Neural-network predictions (not simulated directly)

Calculations on amorphous Si0.51B0.38Zr0.11O1.81 with ML-r²SCAN with HSE06's shift (remark: a learned potential made the glass; this method failed a lab check) yield an estimated Tauc gap of 6.23 eV.

Calculations on amorphous Ge0.5Te0.28Sb0.17Se0.05 with ML-r²SCAN with HSE06's shift (remark: a learned potential made the glass; this method failed a lab check) yield an estimated Tauc gap of 0.33 eV.

With ML-r²SCAN with HSE06's shift, we obtain for amorphous Zr0.66Lu0.34O1.83 (remark: a learned potential made the glass; this method failed a lab check) an estimated Tauc gap of 5.18 eV.

With ML-r²SCAN with HSE06's shift, we obtain for amorphous Sn59Mg24W17 oxide (remark: a learned potential made the glass; this method failed a lab check) an estimated Tauc gap of 3.51 eV.

With ML-r²SCAN with HSE06's shift, we obtain for amorphous Nb0.54Ta0.34La0.12O2.38 (remark: a learned potential made the glass; this method failed a lab check) an estimated Tauc gap of 4.33 eV.

Calculations on amorphous hafnium zirconium oxynitride (Hf0.64Zr0.36O0.979N0.68) with ML-r²SCAN with HSE06's shift (remark: a learned potential made the glass; this method failed a lab check) yield an estimated Tauc gap of 3.26 eV.

Calculations on amorphous Hf59Si23Zr12Al6 oxide with ML-r²SCAN with HSE06's shift (remark: a learned potential made the glass; this method failed a lab check) yield an estimated Tauc gap of 5.57 eV.

Calculations on amorphous Sr92Hf8 oxide with ML-r²SCAN with HSE06's shift (remark: a learned potential made the glass; this method failed a lab check) yield an estimated Tauc gap of 3.88 eV.